Rough figures, taken from calculations and perturbed at random

hexagonal gallium nitride, carbon-for-nitrogen substitution paired with a fluorine-for-nitrogen substitution (C_{N}–F_{N}) / approximate HSE06 / E_bind (positive means attraction) for C_{N}′ + F_{N}•• → (C_{N}–F_{N})• 1.43 eV
BeO (space group P63mc), Fe migration by the interstitial mechanism, wurtzite, charge 0, unpaired electrons: 2 / approximate HSE06 / E_m in the (0 0 1) plane 0.25 eV